Estimates, from a fitted model

Columns: ML-estimated thermal conductivity κ [W/(cm K)]; ML-estimated bulk modulus K [GPa]; ML-estimated Young's modulus [gigapascals]
ErCu4B3Se10: 0.012 46.5 53
K$_{2}$H$_{6}$PtO$_{6}$: 0.015 37.6 48
V$_{2}$Ge$_{2}$O: 0.047 109 140
Ho$_{1.99}$Ni$_{0.01}$O$_{3}$: 0.08 152 180
trirubidium phosphide (Rb$_{3}$P): 0.0076 14.4 14
KLa0.85Ho0.15Ti2O6: 0.022 145 220
CuCo$_{0.49}$Sn$_{1.51}$S$_{4}$: 0.010 68 78
Li$_{2.99}$H$_{0.01}$N: 0.067 46.6 80
PdV$_{2}$Se$_{6}$: 0.047 41.9 44
Na$_{2}$GeSe$_{3}$: 0.010 22.5 26
Li$_{0.85}$Ag$_{0.15}$InSe$_{2}$ (Pna2$_{1}$, orthorhombic): 0.021 34.7 41
Sn$_{3}$La$_{2}$Rb$_{2}$O$_{10}$: 0.030 126 170
TlKI$_{2}$ (I4/mcm, tetragonal): 0.0043 12.5 18
CrP$_{8}$Mo$_{3}$: 0.11 204 310
Sm3B5S12: 0.018 63 77
Er2Ge2S7: 0.016 53 65